We used a machine-learned model to estimate what the named method would give for every value below; these are not calculations or measurements. Some random noise has been added.

With the estimated HSE06 functional, the neutral-state binding energy for a pair of adjacent defects in monolayer MoTe2 comprising a single Te vacancy and C substituting for Te works out to 0.8 eV.
Note on the Na_W substitutional defect directly beside an adsorbed Pd atom in monolayer WS2: neutral-pair binding energy (positive when the pair is more stable than its separate neutral parts) with estimated HSE06 is 2.1 eV.
The estimated HSE06 functional places the defect-defect binding energy for C occupying one Sb site paired with Ge on the Ga sublattice at nearest-neighbour distance in zinc-blende GaSb (remark: all defects neutral) at 0.8 eV.
Property: neutral binding energy (referenced to the two isolated neutral defects, positive if pairing is favoured); system: an interstitial Zn atom directly beside an interstitial Al atom in wurtzite AlN; estimated HSE06 value: about -0.07 eV.
Our estimated HSE06 estimate of the neutral-pair binding energy (positive when the pair is more stable than its separate neutral parts) for Se at a site normally held by F and the F monovacancy side by side in fluorite CaF2 is 3.9 eV.
